Q: What does ML-r2SCAN+rVV10 give for Cr2Sn3Se10 (Imm2) (remark: without LO-TO splitting)?
A: The highest phonon wavenumber at q = 0 (without LO–TO splitting) is 277 cm⁻¹.